Values estimated by a neural network for possibly hypothetical materials

ML-r2SCAN+rVV10 with HSE06 band edges gives F-43m InAs(110) on P-31m SrSb2O6(10-12) a valence band offset of InAs with respect to SrSb2O6 of 3.52 eV.